Surrogate-model predictions:

ML-r2SCAN gives the holmium zinc germanide Ho2Zn9Ge3 (space group C2/c, no. 15) a Fermi-level DOS including spin-orbit effects of 0.230 per eV per atom.